To the reader: each result here is what a machine-learned model estimates the named functional would give, not a calculation or measurement. Some random noise has been added.

The ML-estimated r2SCAN work of separation (relaxed, with the impurity staying on whichever surface gives the lower energy) for Au(111) in contact with rutile-type RuO2(101) across an interface containing H at a coverage of 0.54 ML (remark: not checked against measurements) is about 0.3 J/m2.
This section concerns Re(0001)/β-silicon nitride-type Si3N4(0001) with 2.0e14 atoms/cm² of Cl between film and substrate (remark: this method failed its lab check), whose work of adhesion (energy per area to part the interface into relaxed surfaces, leaving the impurity where the energy is lower) in ML-estimated r2SCAN+rVV10 is 2.61 J/m².
Method: ML-estimated r2SCAN+rVV10; property: relaxed adhesion energy (work per area to split the interface, minimized over which surface keeps the impurity); structure: a film of Ta(110) on M′-fergusonite-type YTaO4(010) with an amount of Mn equivalent to 0.71 ML at the interface (remark: this method failed a lab check: a work of adhesion's change between two substrates); value: 1.5 J/m2.
If ML-estimated r2SCAN+rVV10 is used for Ni(111) on corundum-type Ga2O3(0001) with N at 0.15 monolayer coverage between them (remark: this method failed a lab check: a work of adhesion's change between two substrates), the resulting relaxed work of separation is 0.95 J/m2.
The ML-estimated r2SCAN+rVV10 result for the relaxed work of separation of In(101) on HfO2(100) (polar orthorhombic hafnia structure) with 7.9e14 P atoms per square centimetre where the two meet (remark: this method failed a lab check: a work of adhesion's change between two substrates) is 0.6 J/m².
For Zn(0001)/TaB(111) (CrB structure) with Mn at a dose of 1.4e15 cm^-2 between film and substrate (remark: this method has passed no lab check, and failed one on pairs that react), we find the ML-estimated r2SCAN+rVV10 relaxed work of separation (impurity left on the energetically preferred surface) to be about 3.35 J/m2.
With the ML-estimated r2SCAN+rVV10 functional, the relaxed interfacial work of separation for the Rh(111)/Hf-ended orthorhombic perovskite-type SrHfO3(101) interface after the addition of S impurities at 9.8e14 cm⁻² (remark: this method failed a lab check: a work of adhesion's change between two substrates) works out to 0.47 J/m².
ML-estimated r2SCAN | an overlayer of Nb(110) on HfO2(101) (tetragonal zirconia structure) with 1.5e14 Si atoms per square centimetre at the buried interface (remark: not checked against measurements) | relaxed work of adhesion | about 1.57 J/m²
The entry for the RuAl(110)-on-WC-ended ζ-Fe2N-type W2C(110) interface carrying an amount of N equivalent to 3/4 ML (remark: not checked against measurements) records the ML-estimated r2SCAN film-substrate work of separation (including relaxation, with the impurity remaining on the surface where it is more stable) as 1.9 J/m².
In the case of CoAl(110) in contact with V-ended VB2(0001) (aluminium diboride structure) across an interface containing 9.4 H atoms per square nanometre (remark: this method has passed no lab check, and failed one on pairs that react), the work of separation after relaxation from ML-estimated r2SCAN+rVV10 is 3.2 J/m2.
The value we adopt for the ML-estimated r2SCAN relaxed separation energy per unit area of the Sn(100)/CoSi2(110) (fluorite structure) boundary decorated with a sheet density of 1.0e15 F atoms per cm² (remark: not checked against measurements) is 0.03 J/m².
The value we adopt for the ML-estimated r2SCAN+rVV10 relaxed film-substrate work of separation of Pb(111) deposited over a sheet density of 1.1e15 Zr atoms per cm² on NbB(010) (CrB structure) (remark: this method has passed no lab check, and failed one on pairs that react) is about 2.9 J/m².
The ML-estimated r2SCAN functional places the work of separation for a film of Cr(110) on Ni2Si(100) (Co2Si structure) with 9.7e14 atoms/cm² of Cl at the interface (remark: not checked against measurements) at 0.3 J/m2.
